A fitted model's guesses for materials that may not exist:

[ML-r²SCAN] Cu host with Sc solute at T = 800 K: ΔG_seg at grain boundaries = -0.8 eV
[ML-r²SCAN] N in Al at 850 K: ΔG_seg at grain boundaries = -0.3 eV
[ML-r²SCAN] Al host with O solute at T = 550 K: ΔG_seg at grain boundaries = -0.3 eV
[ML-r²SCAN] Al in Pd at 750 K: ΔG_seg at grain boundaries = -0.2 eV
[ML-r²SCAN] Ir host with K solute at T = 600 K: ΔG_seg at grain boundaries = -2.1 eV
[ML-r²SCAN] niobium in hexagonal close-packed cobalt at 650 K: ΔG_seg at grain boundaries = -0.5 eV
[ML-r²SCAN] H in Pt at 650 K: ΔG_seg at grain boundaries = -0.1 eV
[ML-r²SCAN] Cr in Cu at 900 K: ΔG_seg at grain boundaries = -0.3 eV
[ML-r²SCAN] Ru host with B solute at T = 600 K: ΔG_seg at grain boundaries = -1.7 eV
[ML-r²SCAN] N in Mo at 600 K: ΔG_seg at grain boundaries = -2.1 eV
[ML-r²SCAN] Ir host with Sr solute at T = 700 K: ΔG_seg at grain boundaries = -2.3 eV
[ML-r²SCAN] Cu host with Au solute at T = 850 K: ΔG_seg at grain boundaries = -0.3 eV
[ML-r²SCAN] Pt host with Ca solute at T = 600 K: ΔG_seg at grain boundaries = -0.8 eV
[ML-r²SCAN] Pt host with Al solute at T = 800 K: ΔG_seg at grain boundaries = 0.0 eV
[ML-r²SCAN] Pt host with F solute at T = 650 K: ΔG_seg at grain boundaries = -0.6 eV
[ML-r²SCAN] Pt host with Cd solute at T = 400 K: ΔG_seg at grain boundaries = -0.2 eV
[ML-r²SCAN] Au host with Pt solute at T = 800 K: ΔG_seg at grain boundaries = -0.1 eV
[ML-r²SCAN] Al host with Pd solute at T = 850 K: ΔG_seg at grain boundaries = -0.4 eV
[ML-r²SCAN] Cu host with F solute at T = 400 K: ΔG_seg at grain boundaries = -1.0 eV
[ML-r²SCAN] H in Pt at 700 K: ΔG_seg at grain boundaries = -0.1 eV
[ML-r²SCAN] Br in Al at 800 K: ΔG_seg at grain boundaries = -1.6 eV
[ML-r²SCAN] H in W at 600 K: ΔG_seg at grain boundaries = -1.4 eV
[ML-r²SCAN] Ag host with Y solute at T = 600 K: ΔG_seg at grain boundaries = -0.4 eV
[ML-r²SCAN] Ir host with I solute at T = 900 K: ΔG_seg at grain boundaries = -1.7 eV
[ML-r²SCAN] Pt host with V solute at T = 550 K: ΔG_seg at grain boundaries = 0.0 eV
[ML-r²SCAN] Ni host with I solute at T = 650 K: ΔG_seg at grain boundaries = -1.3 eV
[ML-r²SCAN] W host with Os solute at T = 650 K: ΔG_seg at grain boundaries = -1.2 eV
[ML-r²SCAN] Cu host with N solute at T = 450 K: ΔG_seg at grain boundaries = -0.7 eV
[ML-r²SCAN] Al host with Cd solute at T = 550 K: ΔG_seg at grain boundaries = -0.4 eV
[ML-r²SCAN] Al host with O solute at T = 700 K: ΔG_seg at grain boundaries = -0.3 eV
[ML-r²SCAN] nitrogen in hexagonal close-packed cobalt at 600 K: ΔG_seg at grain boundaries = -0.5 eV
[ML-r²SCAN] W host with Tl solute at T = 550 K: ΔG_seg at grain boundaries = -1.9 eV